# Properties predicted by machine learning

[an ML model of a dielectric-dependent hybrid with spin–orbit coupling] BaZrO3/SrSnO3 on KSbO3(001) (remark: this method failed a lab check): electron barrier from the first layer into the second = -0.96 eV
[an ML model of a dielectric-dependent hybrid with spin–orbit coupling] PbZr0.25Hf0.75O3/LaScO3 heterojunction, pseudomorphic on KTaO3(001) (remark: this method failed a lab check): electron barrier from the first layer into the second = 2.43 eV
[an ML model of a dielectric-dependent hybrid with spin–orbit coupling] β-Ga2O3/β-Al1.25In0.5Ga0.25O3 heterojunction, pseudomorphic on β-Al1.25Ga0.75O3(001) (remark: this method failed a lab check): electron barrier from the first layer into the second = 0.36 eV
[an ML model of a dielectric-dependent hybrid with spin–orbit coupling] β-Al0.75Ga1.25O3/β-Al0.75In0.5Ga0.75O3 heterojunction, pseudomorphic on β-Al0.75Ga1.25O3(−201) (remark: this method failed a lab check): electron barrier from the first layer into the second = -0.49 eV
[an ML model of a dielectric-dependent hybrid with spin–orbit coupling] β-Al0.5In0.25Ga1.25O3/β-Al1.25Ga0.75O3 on β-Al1.25Ga0.75O3(010) (remark: this method failed a lab check): electron barrier from the first layer into the second = 1.22 eV
[an ML model of a dielectric-dependent hybrid with spin–orbit coupling] Sr0.5Pb0.5HfO3/Sr0.5Pb0.5Sn0.5Ti0.5O3 heterojunction, pseudomorphic on BaSn0.5Ge0.5O3(001) (remark: this method failed a lab check): electron barrier from the first layer into the second = -0.38 eV
[an ML model of a dielectric-dependent hybrid with spin–orbit coupling] LaAl0.25Sc0.75O3/LaGaO3 heterojunction, pseudomorphic on SrTiO3(001) (remark: this method failed a lab check): electron barrier from the first layer into the second = -0.71 eV
[an ML model of a dielectric-dependent hybrid with spin–orbit coupling] β-Ga2O3/β-Al0.75In0.5Ga0.75O3 heterojunction, pseudomorphic on β-Al1.25In0.25Ga0.5O3(010) (remark: this method failed a lab check): electron barrier from the first layer into the second = -0.09 eV